Rough figures, taken from calculations and perturbed at random

Formula & Symmetry & System & Functional & Remark & Result \\
\hline
alpha-quartz silica & P3221, #154 & B_Si-Va_O pair & approximate DFT-HSE06 & - & binding energy (positive if they attract) (B_Si(-1) + v_O(+2) → B_Si–v_O(+1)) 5.09 eV \\
monoclinic IGZO (InGaZnO4) & P2/m, #10 & Sn_In-F_i pair, ordered alloy & approximate DFT-HSE06 & Sn_In–F_i(+2) can rearrange into a lower defect; Sn_In–F_i(+1) is lower with its parts further apart; the host may rearrange around Sn_In–F_i(+1); Sn_In–F_i can rearrange into a lower defect & transition level above valence band (+2/+1) -0.13 eV \\
monoclinic zirconia & P21/c, #14 & Ca_Zr-N_O pair & approximate DFT-HSE06 & the host may rearrange around Ca_Zr–N_O(0); Ca_Zr–N_O(-1) has rearranged away from the named sites; the host may rearrange around Ca_Zr–N_O(-1) & transition level above valence band (0/-1) 2.55 eV \\
C & Fd-3m & B on C's site next to Sn on C's site & approximate DFT-HSE06 & - & transition level above valence band (0/-1) 2.56 eV \\